{"formula": "β-(InxGa1−x)2O3 (x = 0.125)/β-(AlxGa1−x)2O3 (x = 0.375) on a (−201) β-Al0.5Ga1.5O3 substrate", "xc": "an ML model of a dielectric-dependent hybrid+SOC", "remark": "this method failed a lab check", "band offset VBM(β-In0.25Ga1.75O3) − VBM(β-Al0.75Ga1.25O3) [eV]": 0.29}
{"formula": "YInO3/SrHfxSn1−xO3 (x = 0.25) on a (001) NaSbO3 substrate", "xc": "an ML model of a dielectric-dependent hybrid+SOC", "remark": "this method failed a lab check", "band offset VBM(YInO3) − VBM(SrHf0.25Sn0.75O3) [eV]": 1.00}
{"formula": "SrHfO3/BaxPb1−xHfO3 (x = 0.5) on a (001) CaZr0.5Ti0.5O3 substrate", "xc": "an ML model of a dielectric-dependent hybrid+SOC", "remark": "this method failed a lab check", "band offset VBM(SrHfO3) − VBM(Ba0.5Pb0.5HfO3) [eV]": -0.93}
{"formula": "β-Al0.25In0.5Ga1.25O3/β-(AlxIn1−x)2O3 (x = 0.75) on a (001) β-Ga2O3 substrate", "xc": "an ML model of a dielectric-dependent hybrid+SOC", "remark": "this method failed a lab check", "band offset VBM(β-Al0.25In0.5Ga1.25O3) − VBM(β-Al1.5In0.5O3) [eV]": 0.46}
{"formula": "SrSnO3/BaHfxSn1−xO3 (x = 0.5) on a (001) PbSnO3 substrate", "xc": "an ML model of a dielectric-dependent hybrid+SOC", "remark": "this method failed a lab check", "band offset VBM(SrSnO3) − VBM(BaHf0.5Sn0.5O3) [eV]": -0.08}
{"formula": "β-(AlxGa1−x)2O3 (x = 0.125)/β-Al0.75In0.5Ga0.75O3 on a (010) β-Al0.5Ga1.5O3 substrate", "xc": "an ML model of a dielectric-dependent hybrid+SOC", "remark": "this method failed a lab check", "band offset VBM(β-Al0.25Ga1.75O3) − VBM(β-Al0.75In0.5Ga0.75O3) [eV]": -0.06}
{"formula": "β-Al1.5In0.25Ga0.25O3/β-Al0.5In0.25Ga1.25O3 on a (−201) β-In0.25Ga1.75O3 substrate", "xc": "an ML model of a dielectric-dependent hybrid+SOC", "remark": "this method failed a lab check", "band offset VBM(β-Al1.5In0.25Ga0.25O3) − VBM(β-Al0.5In0.25Ga1.25O3) [eV]": -0.33}
{"formula": "Na0.5Ag0.5SbO3/Sr0.5Ca0.5SnO3 on SrTiO3(001)", "xc": "an ML model of a dielectric-dependent hybrid+SOC", "remark": "this method failed a lab check", "band offset VBM(Na0.5Ag0.5SbO3) − VBM(Sr0.5Ca0.5SnO3) [eV]": 1.32}
{"formula": "KNbO3/PbTiO3 on a (001) CaTi0.75Ge0.25O3 substrate", "xc": "an ML model of a dielectric-dependent hybrid+SOC", "remark": "this method failed a lab check", "band offset VBM(KNbO3) − VBM(PbTiO3) [eV]": -1.36}
{"formula": "β-Al1.25In0.25Ga0.5O3/β-Al0.25In0.5Ga1.25O3 on a (001) β-AlGaO3 substrate", "xc": "an ML model of a dielectric-dependent hybrid+SOC", "remark": "this method failed a lab check", "band offset VBM(β-Al1.25In0.25Ga0.5O3) − VBM(β-Al0.25In0.5Ga1.25O3) [eV]": -0.45}
{"formula": "BiScO3/LaAl0.25Sc0.75O3 on BiSc0.75Lu0.25O3(001)", "xc": "an ML model of a dielectric-dependent hybrid+SOC", "remark": "this method failed a lab check", "band offset VBM(BiScO3) − VBM(LaAl0.25Sc0.75O3) [eV]": 0.82}
{"formula": "β-Al0.25In0.25Ga1.5O3/β-(InxGa1−x)2O3 (x = 0.125) on a (010) β-Al0.25Ga1.75O3 substrate", "xc": "an ML model of a dielectric-dependent hybrid+SOC", "remark": "this method failed a lab check", "band offset VBM(β-Al0.25In0.25Ga1.5O3) − VBM(β-In0.25Ga1.75O3) [eV]": 0.05}
{"formula": "β-(AlxGa1−x)2O3 (x = 0.25)/β-AlInxGa1−xO3 (x = 0.5) on a (001) β-AlIn0.25Ga0.75O3 substrate", "xc": "an ML model of a dielectric-dependent hybrid+SOC", "remark": "this method failed a lab check", "band offset VBM(β-Al0.5Ga1.5O3) − VBM(β-AlIn0.5Ga0.5O3) [eV]": -0.05}
{"formula": "SrSnxTi1−xO3 (x = 0.25)/YGaxLu1−xO3 (x = 0.25) on a (001) SrTiO3 substrate", "xc": "an ML model of a dielectric-dependent hybrid+SOC", "remark": "this method failed a lab check", "band offset VBM(SrSn0.25Ti0.75O3) − VBM(YGa0.25Lu0.75O3) [eV]": -0.47}
{"formula": "BaxSr1−xTiO3 (x = 0.5)/BaHfxTi1−xO3 (x = 0.5) on a (001) KNbO3 substrate", "xc": "an ML model of a dielectric-dependent hybrid+SOC", "remark": "this method failed a lab check", "band offset VBM(Ba0.5Sr0.5TiO3) − VBM(BaHf0.5Ti0.5O3) [eV]": 0.40}
{"formula": "KNbO3/KxAg1−xTaO3 (x = 0.5) on a (001) SrTiO3 substrate", "xc": "an ML model of a dielectric-dependent hybrid+SOC", "remark": "this method failed a lab check", "band offset VBM(KNbO3) − VBM(K0.5Ag0.5TaO3) [eV]": -0.27}
{"formula": "SrHfO3/BaZrxSn1−xO3 (x = 0.25) on a (001) LaSc0.5In0.5O3 substrate", "xc": "an ML model of a dielectric-dependent hybrid+SOC", "remark": "this method failed a lab check", "band offset VBM(SrHfO3) − VBM(BaZr0.25Sn0.75O3) [eV]": 0.05}
{"formula": "NaxAg1−xNbO3 (x = 0.5)/KTaO3 on a (001) NaTaO3 substrate", "xc": "an ML model of a dielectric-dependent hybrid+SOC", "remark": "this method failed a lab check", "band offset VBM(Na0.5Ag0.5NbO3) − VBM(KTaO3) [eV]": 1.06}
{"formula": "K0.5Na0.5Ta0.5Sb0.5O3/KTaxNb1−xO3 (x = 0.25) on a (001) SrZr0.5Hf0.5O3 substrate", "xc": "an ML model of a dielectric-dependent hybrid+SOC", "remark": "this method failed a lab check", "band offset VBM(K0.5Na0.5Ta0.5Sb0.5O3) − VBM(KTa0.25Nb0.75O3) [eV]": -0.46}
{"formula": "β-(AlxGa1−x)2O3 (x = 0.75)/β-Al0.75In0.5Ga0.75O3 on a (001) β-Al1.25Ga0.75O3 substrate", "xc": "an ML model of a dielectric-dependent hybrid+SOC", "remark": "this method failed a lab check", "band offset VBM(β-Al1.5Ga0.5O3) − VBM(β-Al0.75In0.5Ga0.75O3) [eV]": -0.53}
{"formula": "β-(InxGa1−x)2O3 (x = 0.25)/β-AlInxGa1−xO3 (x = 0.25) on a (010) β-Al1.25Ga0.75O3 substrate", "xc": "an ML model of a dielectric-dependent hybrid+SOC", "remark": "this method failed a lab check", "band offset VBM(β-In0.5Ga1.5O3) − VBM(β-AlIn0.25Ga0.75O3) [eV]": 0.17}
{"formula": "KNbO3/BaHfxSn1−xO3 (x = 0.75) on a (001) LaScO3 substrate", "xc": "an ML model of a dielectric-dependent hybrid+SOC", "remark": "this method failed a lab check", "band offset VBM(KNbO3) − VBM(BaHf0.75Sn0.25O3) [eV]": 0.58}
{"formula": "PbTiO3/LaGaxIn1−xO3 (x = 0.5) on a (001) SrTiO3 substrate", "xc": "an ML model of a dielectric-dependent hybrid+SOC", "remark": "this method failed a lab check", "band offset VBM(PbTiO3) − VBM(LaGa0.5In0.5O3) [eV]": 1.23}
{"formula": "β-(AlxGa1−x)2O3 (x = 0.25)/β-Al0.25In0.25Ga1.5O3 on a (010) β-In0.5Ga1.5O3 substrate", "xc": "an ML model of a dielectric-dependent hybrid+SOC", "remark": "this method failed a lab check", "band offset VBM(β-Al0.5Ga1.5O3) − VBM(β-Al0.25In0.25Ga1.5O3) [eV]": 0.08}
{"formula": "PbZr0.5Ge0.5O3/SrZr0.25Sn0.75O3 on KNbO3(001)", "xc": "an ML model of a dielectric-dependent hybrid+SOC", "remark": "this method failed a lab check", "band offset VBM(PbZr0.5Ge0.5O3) − VBM(SrZr0.25Sn0.75O3) [eV]": 1.38}
{"formula": "LaGaO3/La0.5Bi0.5InO3 on CaTi0.75Ge0.25O3(001)", "xc": "an ML model of a dielectric-dependent hybrid+SOC", "remark": "this method failed a lab check", "band offset VBM(LaGaO3) − VBM(La0.5Bi0.5InO3) [eV]": -1.04}
{"formula": "β-Al1.5In0.5O3/β-Al1.25In0.5Ga0.25O3 on β-In0.25Ga1.75O3(010)", "xc": "an ML model of a dielectric-dependent hybrid+SOC", "remark": "this method failed a lab check", "band offset VBM(β-Al1.5In0.5O3) − VBM(β-Al1.25In0.5Ga0.25O3) [eV]": -0.08}
{"formula": "KTa0.5Nb0.5O3/LaAl0.75In0.25O3 on LaSc0.75In0.25O3(001)", "xc": "an ML model of a dielectric-dependent hybrid+SOC", "remark": "this method failed a lab check", "band offset VBM(KTa0.5Nb0.5O3) − VBM(LaAl0.75In0.25O3) [eV]": 0.15}
{"formula": "KNb0.75Sb0.25O3/NaSbO3 on La0.5Y0.5AlO3(001)", "xc": "an ML model of a dielectric-dependent hybrid+SOC", "remark": "this method failed a lab check", "band offset VBM(KNb0.75Sb0.25O3) − VBM(NaSbO3) [eV]": 0.77}
{"formula": "La0.5Bi0.5InO3/SrTiO3 on PrScO3(001)", "xc": "an ML model of a dielectric-dependent hybrid+SOC", "remark": "this method failed a lab check", "band offset VBM(La0.5Bi0.5InO3) − VBM(SrTiO3) [eV]": 0.34}
{"formula": "PbHfO3/KTaO3 on a (001) PbHfO3 substrate", "xc": "an ML model of a dielectric-dependent hybrid+SOC", "remark": "this method failed a lab check", "band offset VBM(PbHfO3) − VBM(KTaO3) [eV]": 0.67}
{"formula": "KxAg1−xTaO3 (x = 0.5)/PbZrO3 on a (001) K0.5Ag0.5NbO3 substrate", "xc": "an ML model of a dielectric-dependent hybrid+SOC", "remark": "this method failed a lab check", "band offset VBM(K0.5Ag0.5TaO3) − VBM(PbZrO3) [eV]": -0.70}